Predictions of a model fitted to DFT for possibly hypothetical materials (not simulated directly).

ML-r2SCAN+rVV10 predicts that InGaN2(010) [wurtzite (10-10)] on a CdZnTe2(100) [zincblende (110)] substrate (remark: this method failed a lab check) has a W_sep of 1.01 J/m2.